crystal & method & density [g/cm³] \\
\hline
Si$_{0.69}$La$_{0.24}$Ti$_{0.07}$O$_{x}$ glass & an ML model of a learned potential & 3.3 \\
Al$_{0.56}$Si$_{0.37}$Sc$_{0.07}$O$_{x}$ glass & an ML model of a learned potential & 2.7 \\
amorphous La67Sb33 oxide & an ML model of a learned potential & 5.6 \\
Te$_{0.51}$Ge$_{0.39}$Ga$_{0.1}$ glass & an ML model of a learned potential & 5.3 \\
amorphous Se oxynitride with 35% N & an ML model of a learned potential & 3.7 \\
Sb$_{0.32}$Ge$_{0.28}$Si$_{0.23}$Ga$_{0.17}$ glass & an ML model of a learned potential & 5.0 \\
S$_{0.87}$As$_{0.13}$ glass & an ML model of a learned potential & 2.3 \\
Si$_{0.55}$Sc$_{0.19}$Y$_{0.14}$Al$_{0.12}$O$_{x}$ glass & an ML model of a learned potential & 3.0 \\
amorphous Y62As38 oxide & an ML model of a learned potential & 4.7 \\
scandium germanium lanthanum oxynitride glass (Sc$_{0.61}$Ge$_{0.3}$La$_{0.09}$O$_{0.949}$N$_{0.467}$) & an ML model of a learned potential & 4.3 \\
Si$_{0.8}$Al$_{0.12}$Ta$_{0.08}$O$_{x}$ glass & an ML model of a learned potential & 2.6 \\
Se$_{0.46}$As$_{0.31}$Te$_{0.18}$Sb$_{0.05}$ glass & an ML model of a learned potential & 4.7 \\